Approximate values: calculated results with some random noise added.

With approximate r2SCAN+rVV10 with HSE06 band edges, the conduction offset (film less substrate) for the tetragonal SnF$_4$ (001)/stannite Cu$_2$CdGeTe$_4$ (001) heterojunction is about -1.8 eV.
This section concerns germanium incorporated on aluminum, gallium or indium sites at the interface between In$_{0.5}$Al$_{0.5}$P and the In$_{0.5}$Ga$_{0.5}$P(001) substrate (1.55×10¹⁴ atoms/cm²), whose segregation energy (from the interior of In0.5Ga0.5P) in approximate r²SCAN is 0.0 eV.
Our approximate r2SCAN+rVV10 with HSE06 band edges estimate of the valence offset (film less substrate) for the tetragonal AlInP$_2$ (001) [zincblende (100)]/tetragonal HfO$_2$ (001) heterojunction is about 3.5 eV.
Approximate r²SCAN puts the binding energy (positive if they attract) (Ge_Zr(0) + O_i(+1) → Ge_Zr–O_i(+1)) for Ge on Zr's site next to interstitial O in monoclinic ZrO2 (P21/c) at 0.7 eV.
For the solute-vacancy binding energy (positive if they attract) of vacancy-assisted diffusion of substitutional Pt on Mo sites in Mo, approximate r²SCAN yields 0.69 eV.
Here the conduction offset (film less substrate) for the orthorhombic SrH$_2$ (001)/hexagonal Si$_3$N$_4$ (0001) heterojunction is given by approximate r2SCAN+rVV10 with HSE06 band edges as -2.30 eV.
Result for the tetragonal TeO$_2$ (101)/orthorhombic AlTaO$_4$ (010) heterojunction, approximate r2SCAN+rVV10 with HSE06 band edges level, valence offset (film less substrate): about 0.2 eV.
The shift of the electron barrier obtained with approximate r2SCAN (VASP, relaxed) for Al in a film-side void at the interface of amorphous Ti$_{0.50}$(Si,Ge)0.50 on Si$_{0.5}$Ge$_{0.5}$ (sample 12, site 2, coordinated by 4 Ge and 2 Si) is -0.15 eV.
Applied to the Sr impurity in W at T = 850 K, approximate r²SCAN gives the free energy of segregation to grain boundaries as about -2.3 eV.
